| Formula | Symmetry | Theory | Remark | Estimated energy gap [eV] |
|---|---|---|---|---|
| PtAuHg2 | I4/mmm | ML-DFT-HSE06 | - | 0.0 |
| Ag2AsS2 | Pc | ML-DFT-HSE06 | - | 1.5 |
| C2H10Cr2S2O7 | C2/c | ML-DFT-HSE06 | - | 3.5 |
| Sr3Mg6Zn5Si3O20 | C2 | ML-DFT-HSE06 | - | 4.6 |
| Ag2ZnSnTe2S2 | Fmm2 | ML-GW (G0W0@HSE06) | - | 0.6 |
| (SH4)2SrFe(CS)6·2H2O | C2/c | ML-DFT-HSE06 | - | 3.0 |
| DyZnCo21SbW3 | Pnma | ML-DFT-HSE06 | 4f levels left out | 0.0 |
| LaScO3 | Ibca | ML-DFT-HSE06 | - | 5.2 |
| B2Ag3 | R-3c | ML-DFT-HSE06 | - | 0.0 |
| Tl4Te9Mo3Pb | Pm | ML-DFT-HSE06 | - | 0.8 |
| Rb3AcBi2O6 | P-3m1 | ML-G0W0 with spin-orbit coupling | - | 4.9 |
| Li11AuFe6O24 | P1 | ML-DD-r²SCANH with spin-orbit coupling | - | 2.8 |
| CsOsF5 | C2/c | ML-DFT-HSE06 | - | 2.6 |
| BaAcAmCoS5 | I4/mcm | ML-DFT-HSE06 | - | 1.0 |
| Tc2Br8F | P-1 | ML-DFT-HSE06 | - | 0.1 |
| K2Ag2GeSe4 | Fddd | ML-DD-r²SCANH with spin-orbit coupling | - | 2.5 |